Cs2ZnGeO4 (space group P2/m) / ML-r²SCAN+rVV10 / bulk modulus B0 47.4 GPa